Surrogate-model predictions

P-6m2 WC(11-20)/P6/mmm YCu$_5$(0001) | estimated r2SCAN+rVV10 | work per unit area to separate the interface into two free surfaces: 3.91 J/m2
I4$_1$/a ZrGeO$_4$(112)/I4$_1$/amd TbAsO$_4$(100) | estimated r2SCAN+rVV10 | work per unit area to separate the interface into two free surfaces: 1.75 J/m2
R-3m PtCoO$_2$(11-20)/R-3m MgCN$_2$(01-12) | estimated r2SCAN+rVV10 (remark: this method failed a lab check: work of separation) | work per unit area to separate the interface into two free surfaces: 1.22 J/m2
Fm-3m TbTe(100)/Fm-3m SnF$_3$(100) | estimated r2SCAN+rVV10 (remark: this method failed a lab check: work of separation) | work per unit area to separate the interface into two free surfaces: 1.73 J/m2
P63/mmc Hf(10-10) on Cmcm Nb2B3(010) | estimated r2SCAN+rVV10 | work per unit area to separate the interface into two free surfaces: 4.4 J/m2
P4/nmm BiOCl(001)/R-3m CaGa$_2$As$_2$(10-14) | estimated r2SCAN+rVV10 | work per unit area to separate the interface into two free surfaces: 0.46 J/m2
P6$_3$/mmc Ti$_3$AlC$_2$(0001)/I4$_1$/amd MoB(001) | estimated r2SCAN+rVV10 | work per unit area to separate the interface into two free surfaces: 5.18 J/m2
C2/m NbAs$_2$(001)/Fm-3m CaF$_2$(111) | estimated r2SCAN+rVV10 (remark: this method failed a lab check: work of separation) | work per unit area to separate the interface into two free surfaces: 0.72 J/m2